These calculated values have been blurred a little, so none is exact

| Compound | Symmetry | System | Method | Remark | Result |
|---|---|---|---|---|---|
| monoclinic HfO2 | P21/c | Al_Hf-La_Hf pair | approximate HSE06 | the host may rearrange around Al_Hf–La_Hf(0) | ε(0/-2) − E_V 1.49 eV |
| zinc-blende GaAs | - | nearest-neighbor pair of the As vacancy and a C_As substitution | approximate HSE06 | v_As can rearrange into a lower defect | binding energy (positive if they attract) (between neutral defects) 1.48 eV |